Estimates, from a fitted model

For each compound: ML-estimated thermal conductivity [W/(m K)]; ML-estimated Young modulus [GPa]
SbPt0.18I2.82, 0.382 18.5
Zn$_6$FeBi$_2$, 7.4 69
CdSiSb$_2$ (No. 122), 4.58 64
GaCoS3, 4.63 75
Ti3O4, 4.72 245
NbCoSeO, 3.16 115
SeFeAs$_3$, 3.62 117
AgGa0.8Al0.2Te2, 1.02 47.2